Estimated by a model fitted to DFT

According to surrogate HSE06, the P_O–Li_i complex in beta-Ga2O3 in C2/m has a binding energy (positive if they attract) (between neutral defects) of 2.14 eV. According to estimated HSE06, Mo on Ga's site next to interstitial O in wurtzite GaN in P63mc has a binding energy (positive if they attract) (Mo_Ga(+1) + O_i(-2) → Mo_Ga–O_i(-1)) of 1.71 eV. At the ML-predicted HSE06 level, N on O's site next to interstitial Cu in HfO2 in Pca21 (remark: shallow levels aren't counted) shows a transition level above valence band (+1/0) of 2.53 eV. At the surrogate HSE06 level, the Ca_Zr–S_O complex in monoclinic ZrO2 (remark: shallow levels aren't counted) shows a transition level above valence band (+2/0) of 1.89 eV. According to ML-predicted HSE06, the Ti_Ge–V_Ge complex in argutite (GeO2) has a binding energy (positive if they attract) (Ti_Ge(0) + v_Ge(-3) → Ti_Ge–v_Ge(-3)) of 0.56 eV. At the estimated HSE06 level, Be on In's site next to interstitial Be in bixbyite In2O3 in Ia-3 shows a binding energy (positive if they attract) (between neutral defects) of 3.25 eV. According to surrogate HSE06, the Be_Si–V_O complex in low quartz (SiO2) (remark: shallow levels aren't counted) has a transition level above valence band (+2/+1) of 0.39 eV. According to ML-estimated HSE06, the C_Mo–Be_i complex in 2H-MoS2 in P6_3/mmc has a binding energy (positive if they attract) (C_Mo(-1) + Be_i(+1) → C_Mo–Be_i(0)) of 3.02 eV. According to ML-predicted HSE06, P migration by the interstitial mechanism in AlN in P63mc (wurtzite, charge +1) has a migration barrier of 1.32 eV. At the ML-predicted HSE06 level, the Ag_Ca–Mg_Ca complex in calcium fluoride (CaF2) in Fm-3m (remark: shallow levels aren't counted) shows a transition level above valence band (-1/-2) of 9.28 eV. At the estimated HSE06 level, the Li_i–Li_i complex in 4H-SiC in P6_3mc shows a binding energy (positive if they attract) (Li_i(-1) + Li_i(+1) → Li_i–Li_i(0)) of 1.44 eV. According to ML-estimated HSE06, the Hf_Si–Zn_Si complex in β-Si3N4 has a binding energy (positive if they attract) (Hf_Si(-1) + Zn_Si(-2) → Hf_Si–Zn_Si(-3)) of -0.85 eV. At the ML-predicted HSE06 level, the Ag_Si–Sb_Si complex in Si-I shows a binding energy (positive if they attract) (Ag_Si(0) + Sb_Si(+1) → Ag_Si–Sb_Si(+1)) of 0.32 eV. At the surrogate r²SCAN level, Ta hopping between interstitial positions in zircon-type HfSiO4 in I4_1/amd (charge state +3) shows a migration barrier of 0.63 eV. At the estimated HSE06 level, the Ba_Ga–Zn_Ga complex in ZB GaAs (remark: shallow levels aren't counted) shows a transition level above valence band (-1/-2) of 0.7 eV. According to surrogate HSE06, O on P's site next to W on In's site in zinc-blende InP in F-43m (remark: shallow levels aren't counted) has a transition level above valence band (+2/+1) of 0.75 eV.